Machine-learning estimates (not simulated directly).

Crystal; Symmetry; Method; Result
LaPt₂O₄; I4₁/a; ML-r2SCAN; CIELAB lightness L* 39.3
Tl2Si2Se5; Cmcm; ML-r2SCAN; estimated Eg^SOC 2.00 eV